Properties predicted by machine learning for real and hypothetical materials (not calculations).

Calculations on monoclinic Zn8Ge8As12P3N (space group C2, monoclinic) with ML-r2SCAN, without spin-orbit coupling, over all directions yield a mean electron mass of 0.08 electron masses.
With ML-DFT-r2SCAN, we obtain for orthorhombic lanthanum bismuth arsenide (La4BiAs3) (space group Pmmm, orthorhombic) a resistivity at 300 K of 61 μΩ cm.
With ML-DFT-HSE06, we obtain for monoclinic Al24IrGe4MoO48 (space group P2, monoclinic) a predicted band gap of 2.1 eV.
With ML-DFT-r2SCAN, we obtain for ScPd2Ga on a β-Ga2O3(100) substrate an interface energy of -1.7 J/m².
With ML-r2SCAN with HSE06 band edges, we obtain for CaSi2 on a SiGe(110) substrate (remark: this method failed a lab check) an electron barrier of 0.8 eV.
Calculations on Se0.52Ga0.32Ge0.16 glass with ML-r2SCAN+D3 (remark: a learned potential made the glass) yield a formation energy of -0.5 eV/atom.
With an ML model of a dielectric-dependent hybrid+SOC, we obtain for the interface of Ca0.5Pb0.5HfO3 with LaScO3, strained to CaZr0.75Ti0.25O3 (001) (remark: this method failed a lab check) an electron barrier from the first layer into the second of 0.9 eV.
Calculations on the (1-11) surface of Mg2ZrNbO5N (space group P1) with ML-DFT-r2SCAN yield a surface energy of 1.4 J/m².
Calculations on the (10-10) surface of Ca6Y2O9 (space group P-31m) with ML-RPBE yield an adsorption energy of O by RPBE of 1.4 eV.
Calculations on Ge2O3 (space group R-3) with ML-r2SCAN+rVV10 (remark: without LO-TO splitting) yield a top optical phonon of 747 cm⁻¹.
With ML-r2SCAN+rVV10 with HSE06 band edges, we obtain for the PdTe2–ML ZrS3 interface (remark: this method failed a lab check) an electron barrier of 0.2 eV.
Calculations on Ag4TiS4 (space group I-42m) with ML-r2SCAN+rVV10 yield a hole mass of 1.4 m_e.
With ML-DFT-r2SCAN, we obtain for a (010)-oriented surface of monoclinic intermetallic Ag2Sn2Al (space group C2/c, monoclinic) a work function of 4.3 eV.
Calculations on tetragonal titanium thallium sulfide (Ti2TlS4) (space group P4/nmm, tetragonal) with ML-r2SCAN+rVV10 yield a bulk modulus of 42 GPa.
Calculations on orthorhombic yttrium fluorosulfide (space group Cmcm, orthorhombic) with ML-DFT-r2SCAN yield a static permittivity of 11.
With ML-r2SCAN with HSE06 band edges, we obtain for interstitial La in La3AlSe6 (space group Cmc21) (remark: further charges may be stable) a transition level above valence band (+1/0) of 2.5 eV.